Learned estimates of DFT results.

Crystal	Symmetry	Functional	Remark	Result
Cr6VO4(PO4)5	Imm2	ML-r2SCAN meta-GGA	-	K$_0$ 155 GPa
Ba$_2$MgBr$_6$	P2$_1$/c, no. 14	ML-r²SCAN+rVV10	-	predicted band gap 5.05 eV
FeTiS2	R-3m	ML-r2SCAN meta-GGA	-	plasma energy 2.90 eV
a-C$_{0.92}$H$_{0.08}$ (density 2.391 g/cm³)	-	ML-r²SCAN+rVV10	a learned potential made the glass	tensile modulus 321 GPa
Li$_3$LaAc$_2$O$_6$	C2/m, no. 12	ML-r2SCAN meta-GGA	-	CBM effective mass 0.73 m₀
I4/mmm TiAl3(112) on Fd-3m MgAl2O4(100)	-	ML-r²SCAN+rVV10 with HSE06 band edges	this method failed a lab check	Schottky barrier Φ$_n$ 2.75 eV
NdCoTeO6	P312	ML-HSE06 hybrid DFT	4f levels left out	predicted band gap 4.45 eV
TiGe2 on c-BN(110)	-	ML-r²SCAN with HSE06 band edges	this method failed a lab check	Schottky barrier Φ$_n$ 2.93 eV
Lu$_5$Si$_3$/ZnO (0001) Schottky contact	-	ML-r2SCAN meta-GGA	-	specific interfacial energy -5.49 J/m2
V$_2$Mo$_8$Al	C2/m, no. 12	ML-r2SCAN meta-GGA	-	modulus of elasticity in shear 100 GPa
SrZnBiCl2F9	P21/c	ML-r2SCAN meta-GGA	-	CBM effective mass 5.0 m₀
Mg(0001) on OsO2(110) (rutile structure)	-	ML-r²SCAN+rVV10	this method failed a lab check	interface separation energy 3.33 J/m2